Estimates, from a fitted model

Columns: ML-estimated fundamental band gap [eV]; ML-estimated shear modulus [gigapascals]; ML-estimated volume per atom [Å³ per atom]; ML-estimated T_m [K]; ML-estimated highest phonon frequency [THz]
Al5CsS12Zn4 is 3.93 23 22.3 1369 15.5
PbPO2I is 3.02 18 21.3 891 26.3
Sn0.66Al0.34O2 is 4.27 110 10.85 2013 24.7
Rb3VO4 (rubidium orthovanadate) is 4.04 12 20.2 1225 25.7
Sm2S0.1O2.9 is 4.70 59 15.72 2405 17.3
Ti0.95V0.05Cl is 0.63 25 19.50 1181 10.9
CdHfP2 (F-43m) is 1.32 40 21.2 1663 10.2
Rh0.85Ir0.15I3 (R-3) is 1.07 12 32.5 776 6.36
HfS1.07Se0.93 is 1.55 26 23.5 1679 9.25
Rb2VAgS3.8O0.2 is 1.77 9 27.8 944 17.3
Li0.9Cu0.1YS2 is 2.62 33 20.1 1597 11.2
Te2.99Bi2S0.01 is 0.17 18 33.8 854 4.20
K0.9Rb0.1CdCO3F is 5.21 24 14.47 1174 43.9
K2Nb2O7Sr is 3.40 54 14.48 1665 24.2
Zr0.981Hf0.019O0.93Se1.07 is 2.06 47 17.35 1939 16.1
CrH12Br3O6 is 3.09 10 11.75 519 96.8